These calculated values have been blurred a little, so none is exact.

With the approximate HSE06 with spin–orbit coupling functional, the electron barrier from the first layer into the second for a Si1−xGex (x = 0.375)/Si1−xSnx (x = 0.0625) heterostructure, coherently strained to (001)-oriented Si0.75Ge0.25 works out to -0.34 eV.
Next is Ge in place of Al or Ga at the interface of Al0.25Ga0.75N on GaN(0001) (2.85×10¹⁴ per cm²), where approximate r²SCAN puts the segregation energy (from the interior of Al0.25Ga0.75N) at about -0.06 eV.
In approximate r²SCAN (VASP, relaxed), the shift of the electron barrier associated with the Sb-on-Si defect in atomic layer 3 (site 1, next to 4 Si atoms) of the Si/amorphous Ni0.50Si0.50 junction, sample 3 is -0.77 eV.
Turning to C(Al)-Ga(Al) in sapphire (Al2O3), the approximate HSE06 transition level below conduction band (+2/+1) amounts to about 7.25 eV.
Approximate r²SCAN+rVV10 with HSE06 band edges predicts the electron barrier from the lower sheet into the upper for a ZrSeS/ZrSSe van der Waals heterostructure to be 0.2 eV.
The approximate HSE06 with spin–orbit coupling functional places the hole barrier from the first layer into the second for a ZnSe/MgS heterostructure, coherently strained to (110)-oriented GaAs at 1.59 eV.
Q: What is the approximate r²SCAN segregation energy (from the interior of Si) for the Si0.75Ge0.25/Si(001) interface containing Cl interstitials (impurity sheet density 0.84×10¹⁴ cm⁻²) (remark: the alloy is an ordered stand-in)? A: -0.05 eV.
The predicted binding energy (positive if they attract) (Fermi level at mid-gap) for F(O)-Sc(Zr) in baddeleyite (ZrO2), using approximate HSE06, is about 0.4 eV.
For a WTe2/MoTeS van der Waals heterostructure (remark: unreliable, as it has next to no gap), the approximate r²SCAN+rVV10 with HSE06 band edges electron barrier from the lower sheet into the upper is 1.27 eV.
Checked the approximate r²SCAN top of the highest hop in which the guest moves for diffusion of the Nb(Ge)-V(Ge) complex in rutile GeO2 (P4_2/mnm, -3 charge state) and got about 3.0 eV.
Approximate r²SCAN segregation energy (from the interior of Ge) for substitutional S on the Ge site at the GaAs/Ge(001) interface (impurity sheet density 0.78×10¹⁴ cm⁻²): about -0.7 eV.
Modelling diffusion of the Al(Nb)-V(Nb) complex in Nb with approximate r²SCAN, one finds that the top of the highest hop in which the guest moves is 0.2 eV.
Method: approximate HSE06; property: binding energy (positive if they attract) (between neutral defects); structure: O on As's site next to O on As's site in zinc-blende AlAs (F-43m) (remark: the host may rearrange around O_As–O_As(0)); value: 2.02 eV.
If you need the migration barrier (along [0 1 0]) for diffusion of the Y(Ti)-V(Ti) complex in anatase TiO2 (I4_1/amd, -5 charge state) (remark: The guest and the vacancy have formal charges of one sign, so they may repel, and be kept together only by the definition), approximate r²SCAN gives 2.16 eV.
